A fitted model's guesses.

Calculations on MgYSiBO6 in P-1, No. 2 with ML-r2SCAN yield a high-frequency dielectric constant ε_∞ (r2SCAN) of 3.18.
Calculations on a Mo2TmLiO8(011) slab in P2/c, No. 13 with ML-r2SCAN yield a surface energy of 0.50 J m-2.
Calculations on Pt2Pd3Bi2NiBa6 in Fm-3m, No. 225 with ML-r2SCAN+rVV10 yield a bulk modulus of 47.6 GPa.
Calculations on a neutral hydrogen vacancy in C18H18ClMnN in P21/m, No. 11 (H-rich) with ML-r2SCAN+rVV10 yield a defect formation enthalpy ΔH_f of 1.61 eV.
Calculations on a Rh3VZr2(102) slab in P4/mmm, No. 123 with ML-r2SCAN yield a surface energy of 1.93 J m-2.
Calculations on HfK2BaF8 in Pmmm, No. 47 with ML-r2SCAN yield a G of 22.3 GPa.
With ML-r2SCAN, we obtain for the (101) surface of Sr4Mg4Cu3Rh in Pnma a WF of 2.56 eV.
Calculations on a neutral zinc vacancy in Zn15Co in P-6m2, No. 187 (Zn-rich) with ML-r2SCAN yield a defect formation enthalpy ΔH_f of 0.16 eV.
Calculations on TiAlB2O6 in C2/c, No. 15 with ML-HSE06 yield a predicted energy gap of 2.99 eV.
Calculations on amorphous Cu80Sr20 oxynitride with 55% N with ML-r2SCAN+rVV10 (remark: a learned potential made the glass) yield a density of 5.16 g/cm3.
Calculations on the interface between Ni(001) and C54-type TiSi2(010) with ML-r2SCAN+rVV10 (remark: this method failed a lab check) yield a work of separation of 4.41 J m-2.
Calculations on a Zr5S4(110) slab in I4/m, No. 87 with ML-RPBE yield a H adsorption energy (RPBE) of -0.40 eV.
Calculations on a-Al0.8Ge0.2O1.37N0.15 on a GaAs substrate with ML-r2SCAN with hybrid band edges (remark: a learned potential made the glass; this method failed a lab check) yield a ΔE_c (insulator relative to the semiconductor) of 1.59 eV.
Calculations on bilayer HfZrSe4 with ML-r2SCAN+rVV10 (remark: this method failed a lab check) yield a work of separation of 0.285 J m-2.
With ML-r2SCAN+rVV10, we obtain for amorphous P14Te70Se16 (remark: a learned potential made the glass) an E of 18.8 GPa.
Calculations on CeFrS2 in P3121, No. 152 with ML-HSE06 yield a high-frequency relative permittivity of 4.22.